SrCuSF [P4/nmm], interstitial Zn; ML-r²SCAN with HSE06 band edges (remark: further charges may be stable); (+/0) defect level above the top of the valence band 1.59 eV
NiCPH<sub>3</sub>O<sub>3</sub> (2L); ML-r²SCAN+rVV10 (remark: this method failed a lab check); W<sub>sep</sub> 0.250 J m⁻²
Ni7IrZn4 [P-1]; ML-r²SCAN; formation energy per atom -0.12 eV atom⁻¹
a-S<sub>76</sub>N<sub>24</sub>; ML-r²SCAN+rVV10 (remark: a learned potential made the glass); Young modulus 14.6 GPa
amorphous Ta61Y33Sb6 oxide; ML-HSE (remark: a learned potential made the glass); predicted gap with tail states 4.76 eV
GaAs0.125Sb0.875/In0.5Al0.0625Ga0.4375As on In0.25Al0.75Sb(001); ML-HSE06 + spin-orbit coupling (remark: this method failed a lab check); conduction-band edge of the second layer above that of the first layer -0.50 eV
AgPd<sub>7</sub>Au<sub>8</sub> intermetallic [P4<sub>1</sub>2<sub>1</sub>2]; ML-r²SCAN; plasma energy 5.58 eV
silver aluminum fluoride (Ag<sub>5</sub>AlF<sub>8</sub>) [Pnnm]; ML-r²SCAN; formation energy per atom -1.92 eV atom⁻¹
β-Al<sub>0.5</sub>In<sub>0.25</sub>Ga<sub>1.25</sub>O<sub>3</sub>/β-(Al<sub>0.625</sub>Ga<sub>0.375</sub>)<sub>2</sub>O<sub>3</sub> heterojunction grown on β-In<sub>0.25</sub>Ga<sub>1.75</sub>O<sub>3</sub>(010); an ML model of a dielectric-dependent hybrid + spin-orbit coupling (remark: this method failed a lab check); conduction-band edge of the second layer above that of the first layer 0.97 eV
amorphous In53Ta47 oxynitride with 49% N; ML-r²SCAN with HSE06's shift (remark: a learned potential made the glass; this method failed a lab check); predicted E<sub>g</sub> (Tauc) 2.73 eV
zinc tin oxide (Zn<sub>2</sub>SnO<sub>4</sub>) [Imma], chlorine incorporated on the oxygen sublattice, in the growth that favours it most; ML-r²SCAN with HSE06 band edges (remark: further charges may be stable); defect formation energy E^f for a mid-gap Fermi level 0.28 eV
indium vanadium oxide (In<sub>11</sub>VO<sub>24</sub>) [P1], (102) facet; ML-r²SCAN; fluorine adsorption energy calculated with the r²SCAN functional 0.16 eV
K<sub>3</sub>O<sub>14</sub>Rb<sub>3</sub>Si<sub>4</sub>Tm<sub>2</sub> [C2]; ML-r²SCAN; average electron effective mass 0.48 m0
Sc<sub>2</sub>ZrPd<sub>2</sub> intermetallic [P4/mbm]; ML-r²SCAN; formation energy per atom -0.63 eV atom⁻¹
HoNbO4 [P2/c]; ML-r²SCAN; static ε<sub>r</sub> 17.7
γ′-Cu<sub>3</sub>Al(100) grown on monoclinic As<sub>2</sub>Se<sub>3</sub>(010); ML-r²SCAN+rVV10 (remark: this method failed a lab check); ideal work of separation 0.87 J m⁻²
Ga<sub>4</sub>SeTe<sub>3</sub> [P6<sub>3</sub>/mmc]; ML-r²SCAN+rVV10; average electron effective mass 0.30 m0
Sc6Sn2N [Fm-3m]; ML-GGA-PBEsol; resistivity ρ at 300 K 75 μΩ cm
VRh<sub>8</sub>Ga<sub>2</sub> intermetallic [Fmmm], (110) facet; ML-RPBE; E<sub>ads</sub>(N) from RPBE -0.54 eV
Sr2ScO3Br [Pnma]; ML-r²SCAN+rVV10; K<sub>0</sub> 71 GPa
MnO<sub>9</sub>P<sub>3</sub>Tl [Pnma]; ML-HSE; electronic part of the relative permittivity (ε<sub>el</sub>) 2.67
manganese indium oxide (MnInO<sub>3</sub>) [P6<sub>3</sub>/mmc], (10-10) facet; ML-r²SCAN+U; ionization energy 5.18 eV
rhombohedral Ca<sub>2</sub>PI(10-11)/rhombohedral Ga<sub>7</sub>Te<sub>10</sub>(01-12) stack; ML-r²SCAN+rVV10 with HSE06 band edges; valence-band edge of the film above that of the substrate -0.19 eV
YOF [P21/c]; ML-r²SCAN; effective mass of a hole (m*<sub>h</sub>) 2.59 m0